CaMnTi2OS2F2 (I4mm); ML-DFT-r2SCAN; free-carrier plasma frequency 1.41 eV
ZnAl (P63/mmc); ML-DFT-r2SCAN; bulk modulus B_0 86 GPa